- sulfur in hexagonal close-packed cobalt at 550 K: ML-DFT (r2SCAN) Gibbs energy of GB segregation -0.97 eV
- Zr4N2BiP in Amm2, Bi–Zr antisite pair, charge: 0: ML-DFT (r2SCAN) formation energy of a close antisite pair 4.52 eV
- monoclinic double perovskite Sr2GdTaO6: ML-DFT (r2SCAN) electron effective mass 0.86 m_e
- amorphous 85MgO–15SiO2 (mol%): ML-hybrid DFT (HSE06) (remark: a learned potential made the glass) estimated bandgap energy with band tails included 4.63 eV